Estimated by a model fitted to DFT

[ML-estimated r²SCAN+rVV10] P6/mmm VB2(10-12) on Pm-3m ThTe(100): work of separation per unit area = 4.2 J m⁻²
[ML-estimated r²SCAN+rVV10] CrB4 (001) [Pnnm]/Ta2C (0001) [P-3m1]: work of separation per unit area = 5.4 J m⁻²
[ML-estimated r²SCAN+rVV10] PtTe2 (0001) [P-3m1]/BiSe2 (10-1) [C2/m] (remark: this method failed a lab check: work of separation): work of separation per unit area = 0.4 J m⁻²
[ML-estimated r²SCAN+rVV10] WN (10-12) [P-6m2]/TaN (10-10) [P-6m2]: work of separation per unit area = 3.7 J m⁻²
[ML-estimated r²SCAN+rVV10] Fe3Al (100) [Fm-3m]/Ru2B3 (10-12) [P63/mmc]: work of separation per unit area = 5 J m⁻²
[ML-estimated r²SCAN+rVV10] PdSe2 (001) [Pbca]/MgAl2O4 (100) [Fd-3m]: work of separation per unit area = 0.5 J m⁻²
[ML-estimated r²SCAN+rVV10] Mo2N (001) [I41/amd]/BiCuS2 (001) [Pnma] (remark: this method failed a lab check: work of separation): work of separation per unit area = 1.7 J m⁻²
[ML-estimated r²SCAN+rVV10] Ba(110) on Ga2O3(0001) (corundum structure) (remark: this method failed a lab check: a work of adhesion's change between two substrates): interface separation energy = 2.2 J m⁻²
[ML-estimated r²SCAN+rVV10] P-3m1 Mg3Sb2(10-11) on Fm-3m Mg2Sn(111): work of separation per unit area = 0.9 J m⁻²
[ML-estimated r²SCAN+rVV10] Ta2Se (001) [P4/nmm]/CaTiO3 (010) [Pnma] (remark: this method failed a lab check: work of separation): work of separation per unit area = 0.4 J m⁻²
[ML-estimated r²SCAN+rVV10] V (100) [Im-3m]/MgWO4 (010) [P2/c] (remark: this method failed a lab check: work of separation): work of separation per unit area = 1.9 J m⁻²
[ML-estimated r²SCAN+rVV10] TmTl (110) [Pm-3m]/KPrS2 (10-14) [R-3m] (remark: this method failed a lab check: work of separation): work of separation per unit area = 0.8 J m⁻²
[ML-estimated r²SCAN+rVV10] As (0001) [R-3m]/Sb2Te2Se (0001) [R-3m] (remark: this method failed a lab check: work of separation): work of separation per unit area = 0.3 J m⁻²
[ML-estimated r²SCAN+rVV10] Sr2Ta2O7 (010) [Cmcm]/SiSe2 (110) [Ibam]: work of separation per unit area = 0.3 J m⁻²
[ML-estimated r²SCAN+rVV10] I-42m Zr3GeO8(001) on P-3m1 Cs2PtC2(11-20): work of separation per unit area = 0.8 J m⁻²
[ML-estimated r²SCAN+rVV10] CdS (100) [F-43m]/LaOF (001) [P4/nmm]: work of separation per unit area = 1 J m⁻²